# Estimates from a network trained on simulations for real and hypothetical materials

When PdSeO4 (Cmmm) is calculated with ML-r²SCAN+U, the modulus of rigidity (G) is 60 GPa.

When the hafnium neptunium indium sulfide Hf3Np2In10S15 (#58) is calculated with ML-HSE06, the estimated band gap is 1.00 eV.